Estimates for ideal, clean interfaces

compound	method	remark	work of separation [J/m²]
Y (0001) bonded to MoSi<sub>2</sub> (101)	estimated r2SCAN+rVV10	this method has passed no lab check, and failed one on pairs that react	3.42
Ag<sub>2</sub>BaGeS<sub>4</sub> (110)/Na<sub>2</sub>S (111) stack	estimated r2SCAN+rVV10	-	0.74
CaTiO<sub>3</sub> (010)/ZnGa<sub>2</sub>Te<sub>4</sub> (100) stack	estimated r2SCAN+rVV10	-	0.31
Nb<sub>3</sub>Au (100)/TaNi<sub>2</sub> (112) stack	estimated r2SCAN+rVV10	-	4.59
Pd<sub>7</sub>Se<sub>4</sub> (010)/LuIr<sub>2</sub> (100) stack	estimated r2SCAN+rVV10	-	3.16
Cmcm AgCuS(010) on P63/mmc MoS2(0001)	estimated r2SCAN+rVV10	-	0.27
V (100)/Pr<sub>2</sub>O<sub>2</sub>Te (103) stack	estimated r2SCAN+rVV10	this method failed a lab check: work of separation	1.88
La (001) bonded to MgB<sub>2</sub> (10−11)	estimated r2SCAN+rVV10	this method has passed no lab check, and failed one on pairs that react	2.34